These calculated values have been blurred a little, so none is exact.

For a Σ9(221) grain boundary in Cu with C in hole 1 and C in hole 3 and O for its roomy atom, in a 2-fold cell, the segregation energy normalised per defect expected from approximate r²SCAN (Ansatz, relaxing) is about -0.84 eV.
Density functional theory with approximate r²SCAN puts the segregation energy normalised per defect for a 2-fold supercell of the Σ5(310) grain boundary in molybdenum with oxygen replacing the host atom at the large-volume site at -1.1 eV.
The approximate r²SCAN functional places the segregation energy normalised per defect for a Σ11(113) grain boundary in Ir with Si in hole 1 and H for its tight atom at -0.8 eV.
The table lists the approximate r²SCAN (Ansatz, on a learned potential's structure, mesh ang: 32) segregation energy normalised per defect for a Σ13(510) grain boundary in Mo with C for its tight atom as about -1.69 eV.
